Surrogate-model predictions

| crystal | method | remark | work of separation W_sep [J/m²] |
|---|---|---|---|
| cubic NaCl(100) grown on cubic Ba2MgWO6(110) | estimated r2SCAN+rVV10 | - | 0.51 |
| tetragonal Y2BiO2(001) grown on cubic InSb(110) | estimated r2SCAN+rVV10 | this method failed a lab check: work of separation | 1.85 |
| La(001)/B-type pentoxide-type Nb2O5(110) interface | estimated r2SCAN+rVV10 | this method failed a lab check: a work of adhesion's change between two substrates | 2.66 |
| trigonal PtTe2(0001) grown on SiO2(001) [I-42d] | estimated r2SCAN+rVV10 | this method failed a lab check: work of separation | 0.58 |
| Au(001) on SiO2(111) (α-cristobalite structure) | estimated r2SCAN+rVV10 | this method failed a lab check: a work of adhesion's change between two substrates | 0.68 |
| cubic Ca(110) grown on hexagonal NbN(10-10) | estimated r2SCAN+rVV10 | - | 2.22 |
| cubic V3Sb(111) grown on tetragonal In(101) | estimated r2SCAN+rVV10 | - | 2.58 |
| cubic NdCd(100) grown on cubic ScAl3(100) | estimated r2SCAN+rVV10 | - | 2.17 |
| orthorhombic AgCd2GaS4(100) grown on hexagonal CdSe(10-10) | estimated r2SCAN+rVV10 | - | 0.47 |
| cubic Co2MnSi(110) grown on cubic YbPd(110) | estimated r2SCAN+rVV10 | - | 2.69 |
| cubic Ca(100) grown on orthorhombic IrGe(001) | estimated r2SCAN+rVV10 | - | 2.85 |
| tetragonal BaTiO3(110) grown on cubic Rb3AuO(110) | estimated r2SCAN+rVV10 | - | 0.59 |
| cubic YB6(110) grown on hexagonal RhTe(10-10) | estimated r2SCAN+rVV10 | - | 1.78 |
| P4/mmm MnPd(110) on P63/mmc Re(0001) | estimated r2SCAN+rVV10 | - | 3.93 |
| trigonal Ta2C(0001) grown on orthorhombic MoO3(100) | estimated r2SCAN+rVV10 | this method failed a lab check: work of separation | 3.57 |
| cubic Rb2PtCl6(111) grown on rhombohedral Ba3Nb2O8(0001) | estimated r2SCAN+rVV10 | - | 0.36 |
| P63/mmc Pt2B(0001) on I4/m Hf5Te4(100) | estimated r2SCAN+rVV10 | - | 1.93 |
| cubic Cs(110) grown on rhombohedral InBO3(10-11) | estimated r2SCAN+rVV10 | this method failed a lab check: work of separation | 1.44 |
| hexagonal WC(10-10) grown on tetragonal Pd4S(001) | estimated r2SCAN+rVV10 | - | 3.42 |
| Pnma Pt3Ge2(100) on P41212 TeO2(100) | estimated r2SCAN+rVV10 | this method failed a lab check: work of separation | 0.7 |
| hexagonal V2AlC(0001) grown on orthorhombic ScGe(001) | estimated r2SCAN+rVV10 | - | 3.38 |
| TiSi2(111) [Fddd] grown on cubic Rh(111) | estimated r2SCAN+rVV10 | - | 4.42 |
| Hf(0001)/rutile-type SnO2(101) interface | estimated r2SCAN+rVV10 | this method failed a lab check: a work of adhesion's change between two substrates | 6.22 |
| cubic YPt3(110) grown on monoclinic Ca3WO6(10-1) | estimated r2SCAN+rVV10 | this method failed a lab check: work of separation | 1.83 |
| cubic YH2(111) grown on tetragonal TiAl3(101) | estimated r2SCAN+rVV10 | - | 1.94 |
| Fm-3m Th(100) on P41212 SiO2(101) | estimated r2SCAN+rVV10 | this method failed a lab check: work of separation | 2.68 |
| cubic Pd(100) grown on orthorhombic Ir2Si(100) | estimated r2SCAN+rVV10 | - | 3.9 |
| cubic InSb(110) grown on tetragonal AgAuF4(110) | estimated r2SCAN+rVV10 | - | 0.95 |
| cubic Au(110) grown on rhombohedral Ga7Te10(01-12) | estimated r2SCAN+rVV10 | this method failed a lab check: work of separation | 1.25 |
| P42/mnm RuO2(100) on Fm-3m SrF2(111) | estimated r2SCAN+rVV10 | this method failed a lab check: work of separation | 0.72 |
| Fm-3m Cu(111) on I4/mmm TiAl3(101) | estimated r2SCAN+rVV10 | - | 3.33 |
| tetragonal La2Pd2O5(100) grown on cubic KMgF3(100) | estimated r2SCAN+rVV10 | - | 0.68 |